| formula | theory | remark | E_c(AgTaO3) - E_c(LaAl0.25Lu0.75O3) [eV] |
|---|---|---|---|
| LaAl0.25Lu0.75O3/AgTaO3 on Sr0.5Pb0.5SnO3(001) | an ML model of a dielectric-dependent hybrid with spin–orbit coupling | this method failed a lab check | -2.96 |